These calculated values have been blurred a little, so none is exact

According to approximate r2SCAN, S migration by the interstitial mechanism in GaSb [F-43m] (zinc-blende, charge 0) (remark: The final single points moved r2SCAN's barrier by -0.23 eV, so it depends on the k-points, or on which electronic state a run finds) has a barrier to long-range migration in three dimensions of 0.9 eV.
At the approximate HSE06 level, the Zn_{Ga}-Li_{i} complex in beta-gallium(III) oxide shows a binding energy of the complex (isolated defects minus complex) for Fermi level at the host's own trapped hole's level of -0.22 eV.
At the approximate HSE06 level, the O_{S}-V_{S} complex in 2H-molybdenum disulphide shows a binding energy of the complex (isolated defects minus complex) for neutral defects of 0.57 eV.
According to approximate r2SCAN, Ru migration by the vacancy mechanism in Ta [Im-3m] (bcc, on Ta's site, paired with a vacancy of Ta) has a barrier to long-range migration in three dimensions of 2.46 eV.
According to approximate HSE06, the Sr_{Hf}-W_{Hf} complex in HZO [Pc] (an ordered alloy) (remark: the host may rearrange around Sr_Hf–W_Hf(+3); the host may rearrange around Sr_Hf(+2)) has a binding energy of the complex (isolated defects minus complex) for Fermi level at the host's own trapped hole's level of 0.26 eV.
At the approximate HSE06 level, the Lu_{Hf}-Nb_{Hf} complex in baddeleyite-type hafnia shows a (0/−1) charge transition level above the VBM of 4.39 eV.
At the approximate HSE06 level, the S_{As}-Si_{In} complex in CuAu-type InGaAs2 (an ordered alloy) shows a binding energy of the complex (isolated defects minus complex) for Fermi energy at mid-gap of -0.5 eV.
At the approximate r2SCAN level, migration of the P interstitial in bixbyite yttria (-1 charge state) shows a barrier to long-range migration in three dimensions of 0.97 eV.
According to approximate HSE06, Ga_{Ti} in rutile (titanium dioxide) (remark: sensitive to the host's soft mode) has a (0/−1) charge transition level above the VBM of 0.22 eV.
At the approximate r2SCAN level, Sn migration by the interstitial mechanism in GaAs [F-43m] (zinc-blende, charge +2) shows a barrier to long-range migration in three dimensions of 1.65 eV.
According to approximate HSE06, the Cl_{O}-N_{O} complex in baddeleyite (zirconium dioxide) (remark: Cl_O–N_O(+6) may not be converged; Cl_O–N_O(+5) may not be converged) has a (+6/+5) charge transition level above the VBM of 1.18 eV.
According to approximate HSE06, Cl migration by the vacancy mechanism in ZnSe [F-43m] (zinc-blende, on Se's site, paired with a vacancy of Se, charge +1) has a barrier to long-range migration in three dimensions of 2.07 eV.
According to approximate HSE06, the Ca_{Al}-Li_{Al} complex in aluminum nitride has a binding energy of the complex (isolated defects minus complex) for Ca_{Al}^0 + Li_{Al}^0 -> (Ca_{Al}–Li_{Al})^0 of 1.3 eV.
At the approximate HSE06 level, the W_{In}-V_{In} complex in IGZO [P2/m] (an ordered alloy) shows a (+1/0) charge transition level above the VBM of 0.74 eV.
According to approximate r2SCAN, migration of the Ni interstitial in rutile germania (+2 charge state, unpaired electrons: 2) (remark: By the program's test, r2SCAN's top is a crossing of two electronic states, and not a smooth saddle) has an energy barrier for migration along [0 0 1] of 1.34 eV.
According to approximate r2SCAN, migration of the Mo interstitial in bulk 2H-tungsten disulfide (neutral) (remark: r2SCAN's barrier changed by -0.24 eV from the smaller supercell to the larger, so it may not be converged in the cell's size; In r2SCAN, at the lowest form or the saddle, the supercell's whole layers have slid past each other by 0.3 Å, which one atom in a real crystal can't cause, so the real barrier may differ) has a migration barrier within the (0 0 1) plane of 1.04 eV.